Estimates for ideal, clean interfaces

Os(0001) on V-ended SrVO3(001) (cubic perovskite structure) by ML-predicted r2SCAN+rVV10 (remark: this method has passed no lab check, and failed one on pairs that react) → work of separation (WoS) 1.8 J m-2
Pt(100)/NbRh3(111) by ML-predicted r2SCAN+rVV10 → work of interfacial separation 4.9 J m-2
TmMg(100)/ZrGe2(001) by ML-predicted r2SCAN+rVV10 → work of interfacial separation 2.7 J m-2
Al(110)/OsP2(001) by ML-predicted r2SCAN+rVV10 (remark: this method failed a lab check: work of separation) → work of interfacial separation 2.6 J m-2
Hf3Ge2(110)/InP(110) by ML-predicted r2SCAN+rVV10 (remark: this method failed a lab check: work of separation) → work of interfacial separation 2.5 J m-2
ScPd3(111)/Nb2O5(100) by ML-predicted r2SCAN+rVV10 (remark: this method failed a lab check: work of separation) → work of interfacial separation 1.6 J m-2
Sb(0001) on PdSi(111) (MnP structure) by ML-predicted r2SCAN+rVV10 (remark: this method has passed no lab check, and failed one on pairs that react) → work of separation (WoS) 1 J m-2
Pb(111) on RuSi(110) (caesium chloride structure) by ML-predicted r2SCAN+rVV10 (remark: this method has passed no lab check, and failed one on pairs that react) → work of separation (WoS) 1.5 J m-2
P63/mmc Tc(10-10) on Fm-3m Ir2P(110) by ML-predicted r2SCAN+rVV10 → work of interfacial separation 4.3 J m-2
Ta2Ni(110)/Al(111) by ML-predicted r2SCAN+rVV10 → work of interfacial separation 5.2 J m-2
BaMg2P2(0001)/SiO2(101) (I-42d) by ML-predicted r2SCAN+rVV10 → work of interfacial separation 1.7 J m-2
HgF2(111)/Mg3Sb2(10-11) by ML-predicted r2SCAN+rVV10 → work of interfacial separation 2.3 J m-2